ML-GGA-PBEsol gives the (101) facet of Co<sub>5</sub>AuIr<sub>2</sub> [Immm] a surface energy γ of 2.3 J m-2. ML-r2SCAN meta-GGA gives MnGa<sub>3</sub> [P4<sub>2</sub>/mnm] (remark: without LO-TO splitting) an ω<sub>max</sub>(Γ) of 318 cm⁻¹. ML-r2SCAN meta-GGA gives the V<sub>2</sub>Ga<sub>5</sub>–CdS(0001) interface an interface energy of 0.7 J m-2. ML-r2SCAN meta-GGA gives a film of SrAl on a-ZrO<sub>2</sub> (remark: a learned potential made the glass; this method failed a lab check) a WF_eff of 3.5 eV. ML-r2SCAN meta-GGA gives the (12-32) facet of ScCu<sub>7</sub>In<sub>6</sub>O<sub>14</sub> [R-3] an IP of 4.9 eV. ML-DD-RSH-CAM predicts that a substitutional F impurity at the Te site (F<sub>Te</sub>) in RhGeTe [Pbca] (remark: further charges may be stable) has a transition level ε(+/0) measured from the VBM of 0.4 eV. ML-r2SCAN meta-GGA gives TmCuGa [Pnma] an E<sub>form</sub> of -0.6 eV/atom. ML-r2SCAN+rVV10 predicts that glassy Ta<sub>13.9</sub>Hf<sub>11.2</sub>Mg<sub>8.8</sub>O<sub>66</sub> (remark: a learned potential made the glass) has a formation energy per atom of -3.3 eV/atom. ML-r2SCAN meta-GGA predicts that the (101) facet of RhNi<sub>2</sub>Al<sub>7</sub> [P4/mnc] has an E<sub>vac</sub> − E<sub>F</sub> of 4.3 eV. an ML model of a dielectric-dependent hybrid + spin-orbit coupling gives the KTaO<sub>3</sub>–LaSc<sub>0.75</sub>Ga<sub>0.25</sub>O<sub>3</sub> heterointerface, coherently strained to (001)-oriented BaZr<sub>0.75</sub>Hf<sub>0.25</sub>O<sub>3</sub> (remark: this method failed a lab check) a band offset VBM(first layer) − VBM(second layer) of 0.2 eV. ML-r2SCAN meta-GGA gives SrNNbO<sub>6</sub> [P-31c] a predicted bandgap energy of 2.8 eV. ML-r2SCAN with HSE06's shift gives amorphous P71As29 oxide (remark: a learned potential made the glass; this method failed a lab check) a predicted Tauc gap of 5.5 eV. ML-HSE06 + spin-orbit coupling gives MgS0.875Se0.125/In0.5Al0.25Ga0.25P on GaAs(001) (remark: this method failed a lab check) a band offset CBM(second layer) − CBM(first layer) of -0.2 eV. ML-r2SCAN+U predicts that Mg<sub>30</sub>CoMnO<sub>32</sub> [P4/mmm] has a bulk elastic modulus of 167 GPa. ML-r2SCAN meta-GGA predicts that the (10-11) facet of CrGe<sub>4</sub> [R-3c] has an E<sub>vac</sub> − E<sub>F</sub> of 4.5 eV. ML-RPBE predicts that the (110) facet of Zr<sub>2</sub>VAg [P4/mmm] has an O adsorption energy (RPBE) of -2.8 eV. ML-r2SCAN+rVV10 gives the CuZn(110)–monolayer GaSe interface a W<sub>ad</sub> (unrelaxed) of 0.3 J m-2. ML-r2SCAN+rVV10 gives glassy P<sub>33.1</sub>Ca<sub>1</sub>O<sub>30.3</sub>N<sub>35.6</sub> (remark: a learned potential made the glass) a formation energy per atom of -1.4 eV/atom. ML-r2SCAN meta-GGA predicts that the (130) facet of Ti<sub>3</sub>CuN [Cmcm] has a surface energy γ of 2.0 J m-2. ML-HSE06 hybrid DFT predicts that NaTl<sub>2</sub>AgPo<sub>2</sub> [Ibam] has a predicted bandgap energy of 0.7 eV. ML-r2SCAN with HSE06's shift predicts that amorphous Al66La16Si12Hf6 oxide (remark: a learned potential made the glass; this method failed a lab check) has a predicted Tauc gap of 6.3 eV. ML-r2SCAN meta-GGA gives the Sn–GaN(10-10) interface an interface energy of 1.3 J m-2. ML-r2SCAN+rVV10 predicts that the (100) facet of ScRh<sub>3</sub>Ge<sub>2</sub> [Imma] has an E<sub>vac</sub> − E<sub>F</sub> of 4.5 eV. ML-RPBE predicts that the (310) facet of SBa<sub>2</sub> [Fd-3m] has a surface energy γ of 0.2 J m-2.